Machine-learning estimates, not calculations

| compound | space group | case | method | result |
|---|---|---|---|---|
| wurtzite GaN | P63mc | one P atom in place of a host N atom and the Y_Ga substitutional defect on neighbouring sites | ML-estimated HSE06 | binding energy (positive if they attract) (Fermi level at mid-gap) -0.44 eV |
| c-Si | - | Ag replacing a Si atom next to substitutional N on the Si sublattice | ML-estimated HSE06 | equilibrium binding energy at the conduction band's bottom 1.75 eV |
| monoclinic ZrO2 | P21/c | one Cu atom in an interstitial position in the first coordination shell of a single Mg atom replacing Zr | ML-estimated HSE06 | binding energy (positive if they attract) (Fermi level at the conduction band's bottom) 0.23 eV |
| cubic In2O3 | - | one H atom in an interstitial position directly beside Sr substituting for In | estimated HSE06 | binding energy (positive if they attract) (between neutral defects) 2.69 eV |
| zinc-blende ZnSe | - | Sn_Zn substitution beside As in place of one Se atom | surrogate HSE06 | fixed-charge binding energy for As_Se(-1) + Sn_Zn(+2) → As_Se–Sn_Zn(+1) 1.33 eV |
| β-Ga2O3 | - | nearest-neighbour pair of the Ca_Ga substitutional defect and a vacancy left by a missing Ga atom | ML-HSE06 | association energy for Ca_Ga(-1) + v_Ga(-1) → Ca_Ga–v_Ga(-2) 0.02 eV |
| wurtzite ZnO | P63mc | substitutional Sn on the Zn site paired with Zn at an interstitial site at nearest-neighbour distance | surrogate HSE06 | binding energy with pair and constituents neutral 0.05 eV |
| α-quartz SiO2 | - | complex of B on the Si site and a missing Si atom | ML-predicted HSE06 | binding energy associated with B_Si(-1) + v_Si(-4) → B_Si–v_Si(-5) -2.08 eV |
| 4H-SiC | - | F atom occupying a C site paired with Na in place of one C atom | estimated HSE06 | binding energy in the neutral charge state 4.18 eV |
| germanium | - | nearest-neighbour pair of interstitial F and one N atom in place of a host Ge atom | estimated HSE06 | binding energy with the Fermi level at the valence band's top 0.89 eV |
| rock-salt MgO | - | nearest-neighbor pair of phosphorus on the oxygen site and a Ga_Mg substitution | ML-estimated HSE06 | reaction energy gain for Ga_Mg(+1) + P_O(0) → Ga_Mg–P_O(+1) 0.67 eV |
| hexagonal La2O3 | - | W substituting for La directly beside one F atom in place of a host O atom | ML-estimated HSE06 | binding energy (positive if they attract) (F_O(+1) + W_La(-3) → F_O–W_La(-2)) 0.74 eV |
| zinc-blende CdTe | - | Ga occupying one Cd site directly beside the Fe_i defect | estimated HSE06 | binding energy at E_F = mid-gap -0.1 eV |
| wurtzite AlN | - | complex of calcium substituting for aluminum and indium substituting for aluminum | ML-predicted HSE06 | neutral complex dissociation energy -0.05 eV |
| molybdenite (MoS2) | P63/mmc | first-neighbour pair formed by the Sc-on-Mo substitution and Li at an interstitial site | surrogate HSE06 | binding energy (positive if they attract) (between neutral defects) 1.95 eV |
| β-Si3N4 | - | complex of a hafnium atom occupying a silicon site and zinc on the silicon site | ML-estimated HSE06 | energy gain upon Hf_Si(-1) + Zn_Si(-2) → Hf_Si–Zn_Si(-3) -0.85 eV |
| bixbyite Y2O3 | - | Ti on Y's site next to interstitial Cl | ML-estimated HSE06 | neutral-state association energy 1.96 eV |
| SiGe, ordered as zinc blende (the real alloy is random) | - | La on Si's site next to interstitial F | ML-predicted HSE06 | complex binding energy, La_Si(+1) + F_i(+1) → La_Si–F_i(+2) 0.57 eV |
| corundum (Al2O3) | - | Sc on the Al sublattice paired with an interstitial F atom at nearest-neighbour distance | estimated HSE06 | complex binding energy for total charge -1 0.67 eV |
| cubic C | Fd-3m | substitutional S dopant paired with a substitutional vanadium dopant | estimated HSE | complex binding energy (> 0 is attractive) for Fermi level at the conduction band minimum 1.81 eV |
| HfZrO4 | Pc | N on O's site next to Si on Zr's site, an ordered alloy | ML-estimated HSE06 | binding energy evaluated at the host's own trapped hole's level 2.78 eV |
| cubic GaP | - | N_P-Cu_i pair | ML-HSE06 | E_B (neutral) 0.43 eV |
| zinc-blende ZnS | - | silicon in place of one zinc atom beside aluminum at a zinc site | surrogate HSE06 | neutral-state association energy 0.23 eV |
| InGaZnO4 | P2/m | Sb_Ga substitutional defect immediately neighbouring Ag at a site normally held by Ga, an ordered alloy | surrogate HSE06 | pair binding energy at total charge 0 1.5 eV |
| baddeleyite-type HfO2 | - | nearest-neighbor pair of a vacant O site and P in place of one O atom | estimated HSE06 | binding energy (attraction positive) for P_O(+5) + v_O(+2) → P_O–v_O(+7) -1.29 eV |
| ZB InP | - | complex of Ca occupying one In site and Sn on the In sublattice at nearest-neighbour separation | ML-HSE06 | energy gain upon Ca_In(-1) + Sn_In(+1) → Ca_In–Sn_In(0) 0.3 eV |
| cubic Sc2O3 | Ia-3 | Ca on Sc's site next to a vacancy of Sc | ML-predicted HSE06 | binding energy (positive if they attract) (between neutral defects) 1.24 eV |
| zinc-blende ZnTe | - | Ga-on-Zn substitution adjacent to an interstitial Li atom | ML-estimated HSE06 | pair binding energy (Ga_Zn(+1) + Li_i(+1) → Ga_Zn–Li_i(+2)) -0.28 eV |
| cubic AlAs | - | Ga_As-Na_i pair | estimated HSE06 | complex binding energy for total charge 0 0.63 eV |
| zinc-blende GaAs | F-43m | complex of F substituting for As and the Li_i defect at nearest-neighbour separation | surrogate HSE06 | pair binding energy at total charge +3 -0.39 eV |
| antiferrodistortive SrTiO₃ | - | defect pair of a Ni interstitial and a vanadium interstitial | ML-hybrid DFT (HSE06) | binding energy (positive if they attract) (between neutral defects) 0.27 eV |
| litharge-type SnO | - | nearest-neighbour pair of one K atom in place of a host Sn atom and the Mo_Sn substitutional defect | estimated HSE06 | defect-pair binding energy for K_Sn(-1) + Mo_Sn(+2) → K_Sn–Mo_Sn(+1) 0.53 eV |